Surrogate-model predictions

{"formula": "tetragonal ZrO2(001) with a rhombohedral Sb(0001) overlayer", "xc": "estimated r²SCAN+rVV10", "remark": "this method failed a lab check: work of separation", "ideal work of separation (W_sep) [J m-2]": 0.37}
{"formula": "tetragonal Pt3Ge(101) with a cubic TiIr3(111) overlayer", "xc": "estimated r²SCAN+rVV10", "ideal work of separation (W_sep) [J m-2]": 4.69}
{"formula": "hexagonal Pd2Ge(10-10) with a cubic V3Ge(100) overlayer", "xc": "estimated r²SCAN+rVV10", "ideal work of separation (W_sep) [J m-2]": 3.83}
{"formula": "hexagonal GaN(0001)A with a hexagonal Na3Sb(0001) overlayer", "xc": "estimated r²SCAN+rVV10", "ideal work of separation (W_sep) [J m-2]": 1.27}